Approximate values from a learned model for known or invented materials (not first-principles results):

According to ML-r2SCAN+rVV10, amorphous 63ZrO₂-24La₂O₃-13Al₂O₃ (mol%) (remark: a learned potential made the glass) has a density of 5.44 g/cm3. According to an ML model of the study of a defect (r2SCAN, against HSE06's band edges), a silicon-for-nitrogen substitution in Be₃Al₂N₄ [P6₃/mmc] (remark: further charges may be stable) has a defect formation energy at mid-gap under the most favorable growth conditions of 5.70 eV. According to ML-DFT-r2SCAN, a (021)-oriented surface of Na₇Mg₈CaOF₂₃ [Pm] has a surface energy per unit area of 0.75 J/m^2. According to ML-r2SCAN with HSE06 band edges, a titanium-for-niobium substitution in gallium niobate (GaNbO₄) [C2/m] (remark: further charges may be stable) has a charge-state transition level (0/−) referenced to the VBM of 1.32 eV. At the ML-DFT-r2SCAN level, Ti₆ReP₆W [P3m1] shows an estimated energy band gap of 0.00 eV. According to ML-r2SCAN+rVV10 with HSE06 band edges, rhombohedral Bi₄Se₃(0001) on top of monoclinic arsenic telluride (201) (remark: this method failed a lab check) has a φBn of 0.14 eV. According to ML-r2SCAN+rVV10 with HSE06 band edges, a titanium ditelluride contact to monolayer platinum disulfide (remark: this method failed a lab check) has a φBn of 0.79 eV. At the ML-DFT-r2SCAN level, CaWMo₄O₁₆ [P2/c] shows a rigidity modulus of 34.4 GPa. According to ML-r2SCAN on a learned potential's paths, vacancy-mediated nitrogen self-diffusion in GaTi₇N₈ [Fm3̄m] (path: the easiest) has an activation energy for migration of 3.19 eV. According to ML-HSE06 + SOC, an InGaAs (In content 81.25%)/Cd₀.₀₆₂₅Mg₀.₉₃₇₅S₀.₆₈₇₅Se₀.₃₁₂₅ heterostructure (substrate: InP(001)) (remark: this method failed a lab check) has a ΔEc (Cd₀.₀₆₂₅Mg₀.₉₃₇₅S₀.₆₈₇₅Se₀.₃₁₂₅ relative to In₀.₈₁₂₅Ga₀.₁₈₇₅As) of 1.20 eV. At the ML-r2SCAN+rVV10 level, a-Ga₁₉Si₁₃Zr₇Te₆₁ (remark: a learned potential made the glass) shows an E_form of -0.21 eV/atom. At the ML-r2SCAN+U level, YSc₂Fe₃Co₃O₁₂ [Imma] (at a temperature of 300 K) shows a monoisotopic lattice thermal conductivity of 6.1 W/m-K. At the ML-DFT-r2SCAN level, amorphous 81.7SiO₂-9.5Al₂O₃-8.9Sc₂O₃ (mol%) (remark: a learned potential made the glass) shows an estimated bandgap with tail states of 4.42 eV. At the ML-DFT-r2SCAN level, a neutral missing niobium atom in FeNb₃S₆ [P6₃22] (Nb-rich) shows a defect formation enthalpy ΔHf of 4.88 eV. At the ML-DFT-r2SCAN level, a film of Pt₃Y on a-SiO₂ (remark: a learned potential made the glass; this method failed a lab check) shows an EWF of 4.22 eV. At the ML-DFT-PBEsol level, Ca2CrMn2P2O2 [I4/mmm] shows a rigidity modulus of 69 GPa. According to ML-DFT-r2SCAN, europium/boron arsenide (110) has an areal energy density of the interface of -2.37 J/m^2. At the ML-r2SCAN+rVV10 with HSE06 band edges level, Cmc21 Ag2GeS3(100) on Pm-3m BaSnO3(100) shows a ΔEv (Ag₂GeS₃ relative to BaSnO₃) of 1.31 eV. At the ML-r2SCAN+rVV10 level, Ba₈P₃N [C222] shows an estimated energy band gap of 0.00 eV. According to ML-DFT-PBEsol, HfPd₂Ag₂ [Cmcm] has a rigidity modulus of 54 GPa. At the ML-DFT-r2SCAN level, Cu₆MoSO₁₂ [P312] shows a ΔHf of -1.06 eV/atom. At the ML-r2SCAN with HSE06 band edges level, Zr₅Te₄/silicon(110), with segregated Se (remark: this method failed a lab check) shows a φBn of 0.38 eV. At the ML-r2SCAN+rVV10 with HSE06 band edges level, tetragonal AlGaAs₂(100) [zincblende (110)]/tetragonal magnesium silicon arsenide (110) shows a ΔEv (AlGaAs₂ relative to MgSiAs₂) of 0.30 eV. At the ML-DFT-HSE06 level, a lithium-for-strontium substitution in SrGeTeO₆ [P312] (remark: further charges may be stable) shows a charge-state transition level (+/0) referenced to the VBM of 0.54 eV. According to ML-HSE06 + SOC, PrSbTe₃ [R3m] has a CBM effective mass of 0.38 m_0. At the ML-r2SCAN+rVV10 level, Hg2Be3Se5 [C2] shows an estimated energy band gap of 1.63 eV. At the ML-DFT-r2SCAN level, a (111)-oriented surface of Fe₆NiSi [P4/mmm] shows a work function of 4.22 eV. According to ML-r2SCAN+rVV10, a (011̄2)-oriented surface of RaSr₂Bi₂ [P3̄m1] (from the bulk band edges) has an ionization energy of 3.48 eV. At the ML-HSE06+D3 level, a neutral missing tellurium atom in DyBiTe₃ [R3m] (Te-rich) shows a defect formation enthalpy ΔHf of 2.19 eV. According to ML-DFT-r2SCAN, a (311)-oriented surface of Hf₃AsN [C2/m] has a work function of 3.59 eV. At the ML model of a dielectric-dependent hybrid + SOC level, an Y₀.₅Bi₀.₅ScO₃/strontium stannate heterostructure (substrate: BiScO₃(001)) (remark: this method failed a lab check) shows a ΔEv (Y₀.₅Bi₀.₅ScO₃ relative to SrSnO₃) of 1.59 eV. According to ML-DFT-r2SCAN, a (011)-oriented surface of strontium orthosilicate (Sr₂SiO₄) [Imma] (from the bulk band edges) has an ionization energy of 3.93 eV.